Task: estimate the ML-r2SCAN meta-GGA result for Mg3CuAg2 (space group P4/mmm).
Answer: estimated electronic band gap 0.00 eV

Task: estimate the ML-r2SCAN meta-GGA result for CrPdSi (space group Pnma).
Answer: estimated electronic band gap 0.00 eV

Q: What does ML-r²SCAN+rVV10 give for the SrTl(100)/PtGe2(110) interface, coincidence cell 2 (remark: this method failed a lab check)?
A: The ideal work of separation is 1.82 J/m2.

Q: What does ML-r2SCAN meta-GGA give for AgCuRh2O4 (space group P-6m2) (evaluated at temperature T = 300 K)?
A: The isotopically pure κph is 55 W/(m K).

Q: What does ML-r2SCAN meta-GGA give for Ti8Sn2NO (space group Fm-3m)?
A: The estimated electronic band gap is 0.00 eV.

Q: What does ML-HSE06 + SOC give for InxGa1−xAs (x = 0.25)/AlAs1−xSbx (x = 0.8125), strained to Zn0.25Cd0.75Se (001) (remark: this method failed a lab check)?
A: The conduction band discontinuity ΔEc (positive if higher in AlAs0.1875Sb0.8125) is 0.99 eV.

Task: estimate the ML-HSE06 hybrid DFT result for Ba3As2 (space group I-42d).
Answer: estimated electronic band gap 1.23 eV

Task: estimate the ML-r²SCAN+rVV10 result for Sr3FeBi3 (space group C2/m).
Answer: estimated electronic band gap 0.00 eV